Q: What does ML-r2SCAN+rVV10 give for Sr5CaS6 (space group P31)?
A: The hole effective mass is 1.00 m_e.